Surrogate-model predictions

## rhombohedral LaAlO3 (R-3c), nearest-neighbour configuration of Sn substituting for Al and the La monovacancy
ML-predicted HSE06 results
remark: shallow levels aren't counted
-1/-2 level, VBM-referenced: 0.64 eV

## orthorhombic Si2N2O, missing Si atom beside Hf in place of one Si atom
ML-estimated HSE06 results
pair binding energy at total charge +1: 1.61 eV

## cuprite Cu2O, Na_Cu-Co_i pair
ML-HSE06 results
remark: shallow levels aren't counted
CBM-referenced depth of ε(+1/0): 0.52 eV

## ZrO2, Ni_Zr bound to a nearest-neighbour Zr vacancy in the -2 charge state, tetragonal
ML-r2SCAN results
energy barrier for diffusion (excluding formation): 3.21 eV